Approximate values from a learned model for materials that may not exist (not first-principles results):

## La2Sn5 in Cmmm
ML-r²SCAN results
predicted band gap: 0.00 eV

## CsY(SeO4)2 in P-3
ML-r²SCAN results
predicted band gap: 5.13 eV

## SbNOF3 in Aea2, #41
ML-optB86b-vdW results
predicted band gap: 3.58 eV

## Ti9Mn4Be8Sn3 in Cmcm
ML-r²SCAN results
predicted band gap: 0.00 eV

## ZnCaSi2P4 in P21/m, #11
ML-r²SCAN results
predicted band gap: 0.67 eV

## Ru2InZn7Mg4Ca in P63/mmc, #194
ML-r²SCAN results
predicted band gap: 0.00 eV

## Bi3Sr in R-3m, #166
ML-r²SCAN results
predicted band gap: 0.00 eV

## Sn9Al3Ti5Zr10 in P63/mcm, #193
ML-r²SCAN results
predicted band gap: 0.00 eV

## LuBiMo2O10 in Pmmn
ML-r²SCAN results
predicted band gap: 1.88 eV

## Ca6Co2Sr in P4/mmm, #123
ML-r²SCAN results
predicted band gap: 0.00 eV

## AgYbY2 in Imm2, #44
ML-r²SCAN results
predicted band gap: 0.00 eV

## Ga7Ag9SnPt8 in P3m1
ML-r²SCAN results
predicted band gap: 0.00 eV

## Zn3Cu5 in P4/mmm, #123
ML-r²SCAN results
predicted band gap: 0.00 eV

## Ta5Te4 in I4/m, #87
ML-rev-vdW-DF2 results
predicted band gap: 0.00 eV

## Sn7Fe9Zr8 in Fmmm, #69
ML-r²SCAN results
predicted band gap: 0.00 eV

## TaSiNF3 in Cmmm, #65
ML-r²SCAN results
predicted band gap: 0.18 eV